Surrogate-model predictions

crystal	functional	remark	work of separation [J/m²]
P-3m1 TiSe2(0001) on P63/mmc LaSeF(0001)	ML-estimated r2SCAN+rVV10	this method failed a lab check: work of separation	0.29
Ir4Si5(100) (P21/m)/Na(110) (Im-3m)	ML-estimated r2SCAN+rVV10	-	1.57
Co(111) (Fm-3m)/SiC(100) (F-43m)	ML-estimated r2SCAN+rVV10	this method failed a lab check: work of separation	5.61
Pb(001) on CdF2(111) (fluorite structure)	ML-estimated r2SCAN+rVV10	this method failed a lab check: a work of adhesion's change between two substrates	0.56
Co2MnSi(110) (Fm-3m)/Sb2S3(100) (Pnma)	ML-estimated r2SCAN+rVV10	this method failed a lab check: work of separation	1.71
W(100) (Pm-3n)/ZrO2(001) (P42/nmc)	ML-estimated r2SCAN+rVV10	this method failed a lab check: work of separation	2.78
P-3m1 Zr5Te6(11-20) on P-3m1 Ni2In3(01-11)	ML-estimated r2SCAN+rVV10	-	1.58
FePd(001) (P4/mmm)/Cu3Sn(100) (Pmmn)	ML-estimated r2SCAN+rVV10	-	3.05
P63/mmc Nb4AlC3(0001) on P4/mbm Mo3B2(110)	ML-estimated r2SCAN+rVV10	-	5.48
RuAl2(001) (Fddd)/Th2N2Te(103) (I4/mmm)	ML-estimated r2SCAN+rVV10	-	1.52
P21/m ZrS3(001) on Cc Cu2SiS3(010)	ML-estimated r2SCAN+rVV10	-	0.28
P63/mmc SrCuAs(10-12) on P42/m La2Pd2O5(100)	ML-estimated r2SCAN+rVV10	-	1.18
PtGe(001) (Pnma)/Zr2InN(0001) (P63/mmc)	ML-estimated r2SCAN+rVV10	-	3.78
R-3m Bi(01-12) on R-3m Sb(0001)	ML-estimated r2SCAN+rVV10	-	0.36
CaMg2As2(10-11) (P-3m1)/RbDyO2(10-14) (R-3m)	ML-estimated r2SCAN+rVV10	-	0.78
Ti2GaC(0001) (P63/mmc)/RuAl2(001) (Fddd)	ML-estimated r2SCAN+rVV10	this method failed a lab check: work of separation	4.31